Estimates, from a fitted model

Columns: ML-estimated average atomic volume [Å³]; ML-estimated heat of formation [eV/at.]; ML-estimated highest zone-center phonon frequency [cm⁻¹]
Ce0.018Tb0.95Ba2Dy0.05NbO6.036: 15.21, -3.41, 807
Nb3Mn8Tb3Ca6N20: 12.22, -1.13, 743
FeBaBO3F2: 12.63, -2.89, 1291
Ga2SmBr8: 33.3, -1.45, 286
Pt13Ga4Na6: 16.67, -0.45, 267
In7H7WS4N: 18.16, -0.24, 1726
Rh5MnSc2O2: 13.31, -1.33, 413
Ta2VSi5PH6N: 12.14, -0.31, 1657
MgRhMn4O8: 10.98, -2.02, 672
ZnBa2PO6: 13.94, -2.88, 975
Cd0.23Mg0.77S: 23.0, -1.47, 370
NdPrSe3: 26.5, -2.16, 212
Eu2C(NO)2: 14.29, -2.09, 1470
MnBi6PPd15Rh: 16.99, -0.35, 254
SrMgC2O6: 11.31, -2.43, 1472
AuClF6: 15.80, -0.88, 770
W2CuDyO8: 12.46, -2.40, 899
Tb3TiSb5: 24.9, -1.01, 215
C7H5BrFIO2: 13.68, -0.30, 3281
FeMo3S3.75Te0.25: 17.37, -0.67, 430
Ba3B1.74Sb0.26S6 (#14): 25.6, -1.62, 880
ZrO12: 15.03, -0.57, 1472
Na3SrYb5O10: 13.67, -3.22, 606
Zn2CuSe2: 20.2, -0.61, 242
PtS4O8F12: 14.10, -1.61, 1255
Tb5O10Se2I3: 18.31, -2.67, 745
AgCsP2O6: 16.36, -2.18, 1225
PdMgCuO4: 10.66, -1.33, 659
FeSm3O7: 12.99, -3.10, 684
NdSeCl: 24.6, -2.39, 234
SmCsGeS4: 27.8, -1.51, 424
Nb5O4: 12.64, -1.97, 553